Approximate values from a learned model for possibly hypothetical materials

ML-GGA-PBEsol gives Nd2Ta12GaSi4 in P21/m a phonon-limited resistivity at 300 K of 112 μΩ cm.
ML-r²SCAN gives Ta5C4N in P-1, no. 2 a phonon-limited resistivity at 300 K of 29.4 μΩ cm.
ML-r²SCAN predicts that YCoGa5 in P4/mmm has a phonon-limited resistivity at 300 K of 13.8 μΩ cm.
ML-r²SCAN gives TaNbRe4B2 in Cmcm, no. 63 a phonon-limited resistivity at 300 K of 50 μΩ cm.
ML-PBEsol with spin–orbit coupling gives BaAl3V9CuPd6 in Pmma, no. 51 a phonon-limited resistivity at 300 K of 67 μΩ cm.
ML-r²SCAN predicts that MnAg3Pd3 in I-4m2, no. 119 has a phonon-limited resistivity at 300 K of 5.7 μΩ cm.
ML-GGA-PBEsol predicts that Mo2RuAl4B2 in Cmmm, no. 65 has a phonon-limited resistivity at 300 K of 30.6 μΩ cm.
ML-r²SCAN gives Mg5Nb3N8 in R-3m, no. 166 a phonon-limited resistivity at 300 K of 75 μΩ cm.
ML-r²SCAN gives CeFe8PbC3N5 in I4122, no. 98 a phonon-limited resistivity at 300 K of 97 μΩ cm.
ML-GGA-PBEsol predicts that Ni8Ru in P4/nmm, no. 129 has a phonon-limited resistivity at 300 K of 6.3 μΩ cm.
ML-r²SCAN predicts that Hf4Zn3 in P6/mmm, no. 191 has a phonon-limited resistivity at 300 K of 28.7 μΩ cm.
ML-r²SCAN predicts that Cr2TcSe4 in C2/m, no. 12 has a phonon-limited resistivity at 300 K of 139 μΩ cm.